# Output of a DFT surrogate for real and hypothetical materials

Crystal & Space group & Method & Estimated energy gap [eV] \\
\hline
LuMoO$_{3}$ & Immm, #71 & ML-G0W0 with spin-orbit coupling & 2.2 \\
NaPuCl$_{4}$ & P2$_{1}$/c, #14 & ML-DFT-HSE06 & 3.4 \\
Gd$_{7}$LuTi$_{6}$O$_{24}$ & R3, #146 & ML-DFT-HSE06 & 4.8 \\
C$_{7}$H$_{10}$N$_{6}$O$_{8}$S & P$\bar{1}$, #2 & ML-DFT-HSE06 & 3.6 \\